Machine-learning estimates for known or invented materials:

Q: What does ML-r²SCAN give for MgIn$_7$V$_7$O$_{28}$(SO$_4$) (space group P1, no. 1)?
A: The mean electron effective mass is 8.4 electron masses.

Q: What does ML-r²SCAN give for Ga$_6$ThTe$_8$ (space group P-3m1, no. 164)?
A: The mean electron effective mass is 0.46 electron masses.

Q: What does ML-r2SCAN+rVV10 give for Rb2PdCl3F (space group Amm2)?
A: The mean electron effective mass is 1.19 electron masses.

Q: What does ML-r2SCAN+U+rVV10 give for Rb2WBr6 (space group I4/m)?
A: The mean electron effective mass is 2.70 electron masses.

Task: estimate the ML-r2SCAN+rVV10 result for LiBeH4C2N5 (space group P212121).
Answer: mean electron effective mass 2.44 electron masses

Q: What does ML-r2SCAN+U give for CrSnF4 (space group I41md)?
A: The mean electron effective mass is 1.57 electron masses.

Task: estimate the ML-HSE06 with spin-orbit coupling where it matters, over all directions result for LiBaGa$_3$N$_4$ (space group P2/m, no. 10).
Answer: mean electron effective mass 0.30 electron masses

Task: estimate the ML-r2SCAN+U result for CaNi$_3$Ti$_4$O$_{12}$ (space group Im-3, no. 204).
Answer: mean electron effective mass 0.97 electron masses

Task: estimate the ML-r²SCAN result for Ru2Ge3 (space group P-4c2).
Answer: mean electron effective mass 1.67 electron masses

Q: What does ML-r²SCAN give for Li$_4$Na$_2$Ge$_6$O$_{15}$ (space group C2/c, no. 15)?
A: The mean electron effective mass is 0.46 electron masses.

Task: estimate the ML-r2SCAN+rVV10 result for KRbNaAl$_4$InCl$_{16}$ (space group P-1, no. 2).
Answer: mean electron effective mass 1.79 electron masses

Task: estimate the ML-r²SCAN result for europium(II) borohydride (space group Pbcn, no. 60).
Answer: mean electron effective mass 0.99 electron masses

Task: estimate the ML-r2SCAN+rVV10 result for MnBrCl5 (space group C2/c).
Answer: mean electron effective mass 1.57 electron masses

Q: What does ML-r²SCAN give for Bi2ZnO4 (space group P21212)?
A: The mean electron effective mass is 0.75 electron masses.

Q: What does ML-r2SCAN+rVV10 give for C$_{14}$H$_{12}$Cl$_4$Ca (space group C2/c, no. 15)?
A: The mean electron effective mass is 3.6 electron masses.

Q: What does ML-r2SCAN+rVV10 give for CsTbCdTe$_3$ (space group Cmcm, no. 63)?
A: The mean electron effective mass is 0.57 electron masses.

Q: What does ML-r²SCAN give for CdYGe2O7 (space group C2)?
A: The mean electron effective mass is 5.7 electron masses.

Task: estimate the ML-r2SCAN+U result for Mn4CrP14H17O38 (space group I-4m2).
Answer: mean electron effective mass 33 electron masses

Q: What does ML-r2SCAN+rVV10 give for Ba$_4$WN$_4$F$_2$ (space group I4$_1$/a, no. 88)?
A: The mean electron effective mass is 1.07 electron masses.

Q: What does ML-r2SCAN+rVV10 give for AgCuIn$_2$S$_4$ (space group I-4, no. 82)?
A: The mean electron effective mass is 0.115 electron masses.

Q: What does ML-r²SCAN give for Ca$_2$Ti$_4$RhN$_4$O$_7$ (space group C2/c, no. 15)?
A: The mean electron effective mass is 4.4 electron masses.

Q: What does ML-r²SCAN give for Ba3Mg3Mo4O18 (space group Cc)?
A: The mean electron effective mass is 17.6 electron masses.

Q: What does ML-r2SCAN+rVV10 give for CsNaLiAgS$_2$ (space group Cc, no. 9)?
A: The mean electron effective mass is 0.39 electron masses.

Q: What does ML-r²SCAN give for Sr$_{21}$B$_6$N$_{20}$ (space group Cc, no. 9)?
A: The mean electron effective mass is 0.46 electron masses.